Estimates, from a fitted model

For each compound: ML-estimated band gap [electron-volts]; ML-estimated high-frequency permittivity; ML-estimated formation energy [eV/atom]; ML-estimated Debye temperature θ_D [K]; ML-estimated melting point [K]
TaLuEu3P3O16 is 3.5 3.47 -3.3 421 1804
Cs2AgBi0.02Sb0.98Br6 is 2.1 5.00 -1.2 140 802
Hg3(OI)2 is 2.2 5.6 -0.48 109 735
Rb2MgH12W2O14 is 4.6 2.60 -1.6 272 635
PbRb2Br4 is 3.1 3.49 -1.5 121 776
Nb2K3SbS11 (#9) is 2.0 5.2 -0.9 215 912
Al0.87B0.13N is 5.8 4.15 -1.5 936 2162
Cs0.3SrAg0.7Sb is 0.8 10.2 -0.8 198 1278
Ag3Sb0.95Te0.05S4 is 1.5 6.9 -0.17 175 886
CoTiGd2Se4O14 is 3.0 4.24 -2.0 346 1116
ZnO0.98H0.02 is 3.2 3.65 -1.8 421 2042
LiZn0.95Mg0.05P is 2.1 8.2 -0.68 493 1451
SnK2Li2S4 is 3.1 3.82 -1.3 247 1035
LuRb2SBr3 is 4.3 3.23 -2.1 162 1129
Sc2HgS4 is 1.7 6.8 -1.6 255 1628
As2FeSe4 is 0.8 11.5 -0.23 192 774
AlSn0.05As0.95 (#62) is 2.0 8.5 -0.55 372 1691
WMnK3O8 is 1.7 3.60 -2.0 274 979
BaZnGeS4 is 3.6 4.77 -1.3 254 1363
Cd0.55Hg0.45Te is 0.45 9.7 -0.34 145 1079
PdAg2Br4 (#123) is 1.6 5.01 -0.48 125 637
SnNiAg2Se4 (#121) is 0.8 11.4 -0.27 167 897
RbBiTa2O7 is 3.3 4.88 -2.6 353 1672
K3Sb2Br9 is 2.5 4.19 -1.2 141 786
Si2Sb3O7F9 is 5.0 2.44 -2.4 352 890
Rb4PbSe2.99S0.01 is 2.0 3.96 -1.1 127 974
PbSn3RbCs3I12 is 1.3 6.4 -1.0 113 708
F2 is 6.1 2.24 -0.22 157 78.0
KRuS2O8 is 2.2 3.05 -1.6 338 942
Nb2SrK2Se11 is 1.5 6.5 -0.9 174 993
C3Li3Pr is 1.2 8.6 -0.23 461 1315
Lu0.39Er0.61VO4 is 3.7 4.00 -3.2 411 1987